## CaGeSiO5 (C2/c)
ML-r2SCAN results
bulk over shear modulus: 2.02